Machine-learning estimates, not calculations

According to ML-HSE06, Si on the O site beside N on the O site in fluorite CeO2 (remark: shallow levels aren't counted) has a transition level above valence band (+3/+1) of 2.36 eV.